Estimated by a model fitted to DFT

* β-Si3N4, 1NN complex of a single O interstitial with interstitial Fe: surrogate HSE06 (remark: shallow levels aren't counted) energy of the 0/-1 transition above the valence band top 2.4 eV
* monoclinic ZrO2 (P21/c), Be_Zr substitutional defect and H at an interstitial site on neighbouring sites: ML-estimated HSE06 (remark: shallow levels aren't counted) ε(+1/-1) above the valence band maximum 1.19 eV
* cuprite Cu2O, one H atom in an interstitial position with the Na-on-Cu substitution as its nearest neighbour: surrogate HSE06 (remark: shallow levels aren't counted) transition level above valence band (0/-1) 1.5 eV
* BN (F-43m), substitutional zirconium on the boron sublattice beside manganese at a boron site: estimated HSE06 (remark: shallow levels aren't counted) +2/+1 ionization level above the VBM 1.06 eV
* zircon, ZrSiO4, 1NN complex of C on the O sublattice with substitutional Be on the Si site: surrogate HSE06 (remark: shallow levels aren't counted) ε(0/-1) referenced to the valence band edge 4.14 eV
* α-Al2O3, complex of a single Re atom replacing Al and interstitial Li at nearest-neighbour separation: estimated HSE06 (remark: shallow levels aren't counted) (-2/-3) level measured from the valence band maximum 7.92 eV
* beta-Ga2O3 (C2/m), Ge on Ga's site next to Se on O's site: surrogate HSE06 (remark: shallow levels aren't counted) transition level above valence band (+5/+3) 0.4 eV
* rutile GeO2, Lu substituting for Ge and the C-on-O substitution side by side: ML-estimated HSE06 (remark: shallow levels aren't counted) ε(0/-1) − E_V 2.66 eV
* bixbyite In2O3, S_O substitution next to a K interstitial: estimated HSE06 (remark: shallow levels aren't counted) +3/+1 level relative to the VBM 1.24 eV
* zinc-blende SiGe, complex of Be in place of one Ge atom and H on the Si site, an ordered alloy: surrogate HSE06 (remark: shallow levels aren't counted) -2/-3 ionization level above the VBM 0.29 eV
* baddeleyite-type HfO2, arsenic in place of one hafnium atom paired with iron replacing a hafnium atom: surrogate HSE06 (remark: shallow levels aren't counted) transition level above valence band (+1/0) 0.98 eV
* α-quartz SiO2, Li_Si substitutional defect paired with one P atom in place of a host Si atom at nearest-neighbour distance: ML-estimated HSE06 (remark: shallow levels aren't counted) E(+1/0) − E_VBM 1.4 eV
* wurtzite AlN, As_Al-C_Al complex: ML-estimated HSE06 (remark: shallow levels aren't counted) transition level for -3/-5 relative to the VBM 5.59 eV
* B1 MgO, extra F atom between lattice sites immediately neighbouring an extra Ni atom between lattice sites: surrogate HSE06 (remark: shallow levels aren't counted) transition level above valence band (0/-1) 4.55 eV
* litharge-type SnO, nearest-neighbor pair of lithium substituting for tin and substitutional indium on the tin sublattice: ML-predicted HSE06 (remark: shallow levels aren't counted) E(0/-1) − E_VBM 0.13 eV
* bixbyite Y2O3, C_i interstitial beside a germanium atom occupying an yttrium site: ML-HSE06 (remark: shallow levels aren't counted) ε(+1/0) referenced to the valence band edge 3.47 eV
* zinc-blende ZnSe (F-43m), C on the Se sublattice and C on the Se sublattice on neighbouring sites: ML-predicted HSE06 (remark: shallow levels aren't counted) E(-3/-4) − E_VBM 1.97 eV
* A-type La2O3, nearest-neighbor pair of a N_O substitution and a lutetium atom occupying a lanthanum site: ML-predicted HSE06 (remark: shallow levels aren't counted) +3/+2 level, VBM-referenced 1.73 eV
* zinc-blende InP, Ag_In-Si_In complex: ML-estimated HSE06 (remark: shallow levels aren't counted) 0/-1 level relative to the VBM 0.35 eV
* wurtzite GaN (P63mc), single Cd atom replacing Ga next to the N_i defect: ML-estimated HSE06 (remark: shallow levels aren't counted) +1/0 ionization level above the VBM 0.96 eV
* diamond (C), Al on C's site next to interstitial F: ML-predicted HSE06 (remark: shallow levels aren't counted) transition level above valence band (0/-1) 1.68 eV
* bulk 2H-MoS2, Cl on the S site beside substitutional Be on the Mo sublattice: ML-predicted HSE06 (remark: shallow levels aren't counted) transition level above valence band (-1/-2) 0.87 eV
* 3C-SiC, B_C-Cu_Si pair: surrogate HSE06 (remark: shallow levels aren't counted) ε(+1/0) − E_V 0.2 eV
* CaF2 (Fm-3m), complex of fluorine on the calcium site and a Ta_Ca substitution: estimated HSE06 (remark: shallow levels aren't counted) thermodynamic -5/-6 level above the valence band 9.29 eV